Estimated by a model fitted to DFT

1. α-silicon nitride-type Si3N4 (10−10) with a Zn (0001) overlayer: ML-predicted r2SCAN+rVV10 (remark: this method failed its lab check) separation work 1.7 J/m^2
2. R-3m CuGaO2(01-12) on R-3m KYS2(10-14): ML-predicted r2SCAN+rVV10 ideal work of separation (W_sep) 0.7 J/m^2